Machine-learning estimates, not calculations

- monoclinic Bi2In4S9 (001) covered by cubic Ag (110): ML-predicted r2SCAN+rVV10 (remark: this method failed a lab check: work of separation) ideal work of separation 1.1 J/m2
- CuAu (101)/Li2CO3 (001): ML-predicted r2SCAN+rVV10 (remark: this method failed a lab check: a work of adhesion's change between two substrates) ideal work of separation 0.5 J/m2
- orthorhombic Nb5B6 (010) covered by tetragonal TaO2 (101): ML-predicted r2SCAN+rVV10 ideal work of separation 3.1 J/m2
- rhombohedral BaSnF6 (10-10) covered by tetragonal CaGeN2 (110): ML-predicted r2SCAN+rVV10 ideal work of separation 1.3 J/m2
- tetragonal CuAu (101) covered by orthorhombic Cu2SnTe3 (010): ML-predicted r2SCAN+rVV10 ideal work of separation 1.2 J/m2
- tetragonal Ga2AsP (001) [zincblende (100)] covered by cubic Si (100): ML-predicted r2SCAN+rVV10 ideal work of separation 1.8 J/m2
- hexagonal GaN (11-20) covered by orthorhombic Ca3Ti2O7 (100): ML-predicted r2SCAN+rVV10 ideal work of separation 2.3 J/m2
- hexagonal CuS (0001) covered by cubic Cu (100): ML-predicted r2SCAN+rVV10 ideal work of separation 1.9 J/m2